Output of a DFT surrogate for real and hypothetical materials (not simulated directly):

With ML-r2SCAN, we obtain for the Re₃Lu/amorphous ZrO₂ interface, with 2 O/nm² at the interface (remark: a learned potential made the glass; this method failed a lab check) an effective work function of 3.7 eV.